Every entry in this file is a machine-learned estimate of what the listed functional would return, not a calculated or measured result. Some random noise has been added.

If you need the relaxed adhesion energy (work per area to split the interface, minimized over which surface keeps the impurity) for Sb(0001)/Nb-terminated aluminium diboride-structured NbB2(0001) with S at an areal density of 7.4 nm^-2 between film and substrate (remark: this method has passed no lab check, and failed one on pairs that react), ML-predicted r2SCAN+rVV10 gives 0.7 J/m^2.
With ML-predicted r2SCAN+rVV10, the film-substrate work of separation (including relaxation, with the impurity remaining on the surface where it is more stable) for a film of Co(0001) on Sr-terminated orthorhombic perovskite-structured SrHfO3(101) with 3.8 atoms of N per square nanometre at the interface (remark: this method failed a lab check: a work of adhesion's change between two substrates) is about 1.3 J/m^2.
If ML-predicted r2SCAN+rVV10 is used for the Cu(001)/fluorite-structured CaF2(111) junction incorporating N at an areal density of 6.6 nm^-2 (remark: this method failed a lab check: a work of adhesion's change between two substrates), the resulting interfacial work of separation (both surfaces relaxed, impurity retained by the one that binds it more strongly) is about 0.3 J/m^2.
If ML-predicted r2SCAN+rVV10 is used for the Cr(110)/TaN(110) (rock salt type) boundary decorated with H at a coverage of 2/3 ML (remark: this method has passed no lab check, and failed one on pairs that react), the resulting relaxed work of separation (impurity left on the energetically preferred surface) is 2.94 J/m^2.
At the ML-predicted r2SCAN+rVV10 level, the work of separation (relaxed, with the impurity staying on whichever surface gives the lower energy) for TiN(001) on TaN-terminated ε-Fe2N-structured Ta2N(-12-11) with 2.0 atoms of B per square nanometre where the two meet (remark: this method has passed no lab check, and failed one on pairs that react) is 3.1 J/m^2.
